Read every value below as a machine-learned estimate of what the stated method would give, not as a calculation or measurement. Some random noise has been added.

Q: What is the ML-estimated r2SCAN+rVV10 film-substrate work of separation (including relaxation, with the impurity remaining on the surface where it is more stable) for the Ag(001)/FeB-type HfSi(111) interface after the addition of Cl impurities at 8.3e14 cm⁻² (remark: this method has passed no lab check, and failed one on pairs that react)? A: 0.8 J/m².
We report the ML-estimated r2SCAN+rVV10 relaxed adhesion energy (work per area to split the interface, minimized over which surface keeps the impurity) for MgF2(101) (rutile structure) covered first with 11.8 atoms of Cl per square nanometre and then with Pt3Sn(111) (remark: this method failed a lab check: a work of adhesion's change between two substrates) as 0.38 J/m².
The predicted impurity-modified work of separation for Ir(111) on ZnGa2O4(001) (spinel structure) with O impurities at 4.3e14 cm⁻² between them (remark: this method failed a lab check: a work of adhesion's change between two substrates), using ML-estimated r2SCAN+rVV10, is 0.6 J/m².
For the Ru(0001)-on-tugarinovite-type MoO2(-101) interface carrying an amount of C equivalent to 0.62 ML (remark: this method has passed no lab check, and failed one on pairs that react), the ML-estimated r2SCAN+rVV10 interfacial work of separation (both surfaces relaxed, impurity retained by the one that binds it more strongly) is 2.62 J/m².
For the TiN(001)/α-MoB-type WB(112) interface with Zr at an areal density of 9.1 nm^-2 (remark: not checked against measurements), the interfacial work of separation at the ML-estimated r2SCAN level of theory is 1.9 J/m2.
In this work, the relaxed work of separation (cost per unit area of detaching the film, with the impurity on the more favourable face) for the Pt(111)/Nb2O5(111) (B-type pentoxide structure) interface after the addition of a sheet density of 3.0e14 F atoms per cm² (remark: this method failed a lab check: a work of adhesion's change between two substrates) at the ML-estimated r2SCAN+rVV10 level is 1.0 J/m².
With the ML-estimated r2SCAN functional, the separation energy per unit area (after relaxation, impurity kept on the side that minimizes the energy) for a layer of Ag(111) on a substrate of rock salt-type VN(001) with an amount of H equivalent to 0.50 ML sandwiched between them (remark: not checked against measurements) works out to 0.7 J/m2.
Turning to a layer of NiAl(110) on a substrate of FeB-type TiB(101) with an amount of H equivalent to 0.58 ML sandwiched between them (remark: this method has passed no lab check, and failed one on pairs that react), the ML-estimated r2SCAN+rVV10 relaxed separation work amounts to 1.4 J/m².
ML-estimated r2SCAN+rVV10 puts the work of adhesion (energy per area to part the interface into relaxed surfaces, leaving the impurity where the energy is lower) for the Mg(0001)/TiN(001) (rock salt structure) interface with 5.1e14 B atoms per square centimetre (remark: this method has passed no lab check, and failed one on pairs that react) at about 1.6 J/m2.
ML-estimated r2SCAN+rVV10 puts the relaxed work of separation (impurity left on the energetically preferred surface) for CuAu(101) deposited over N at a coverage of 3/4 ML on 4H-type SiC(11-20) (remark: this method failed its lab check) at 1.01 J/m².
Going by ML-estimated r2SCAN+rVV10, the impurity-modified work of separation for Au(001) on rhombohedral MoB2-type MoB2(10-14) with H at a coverage of 1 ML between them (remark: this method has passed no lab check, and failed one on pairs that react) should be about 0.8 J/m2.
The ML-estimated r2SCAN+rVV10 value of the relaxed separation work (lower of the values for leaving the impurity on the film or on the substrate) for CuAu(101) on rock salt-type LiF(001) with Cl at 0.83 monolayer coverage trapped beneath the film (remark: this method failed a lab check: a work of adhesion's change between two substrates) is 0.45 J/m2.
Our ML-estimated r2SCAN+rVV10 estimate of the separation energy per unit area (after relaxation, impurity kept on the side that minimizes the energy) for the Al(001)/Mg-ended cubic perovskite-type KMgF3(001) stack with 6.4 Mn atoms per square nanometre between the layers (remark: this method failed a lab check: a work of adhesion's change between two substrates) is about 0.75 J/m².
System: anti-CdI2-type Nb2C(0001) covered first with 5.9e14 atoms/cm² of N and then with W(110) (remark: this method has passed no lab check, and failed one on pairs that react); functional: ML-estimated r2SCAN+rVV10; relaxed work of separation (impurity left on the energetically preferred surface): 4.3 J/m2.
ML-estimated r2SCAN+rVV10 puts the relaxed separation work (lower of the values for leaving the impurity on the film or on the substrate) for Ru(0001) on Ta2C(01-12) (anti-CdI2 structure) with P at an areal density of 7.7 nm^-2 trapped beneath the film (remark: this method has passed no lab check, and failed one on pairs that react) at 3.77 J/m².
